crystal & symmetry & case & method & remark & result \\
\hline
hexagonal V$_{6}$Sn$_{5}$ & P6$_{3}$/mmc & v$_\text{Sn}^{×}$, at the Sn-rich extreme & ML-r²SCAN & - & energy of formation 2.1 eV \\
K7NaLi8Ge16O24 & R32 & - & ML-G0W0 with spin-orbit coupling & - & predicted bandgap energy 3.5 eV \\
trigonal LaB$_{2}$Se$_{4}$F & P3$_{2}$ & Se$_\text{i}$ & ML-r²SCAN with HSE06 band edges & further charges may be stable & (0/1+) thermodynamic transition level above the valence band edge 0.6 eV \\
I solute in Au at 700 K & - & - & ML-r²SCAN & - & ΔG$_{seg}$ at grain boundaries -0.7 eV \\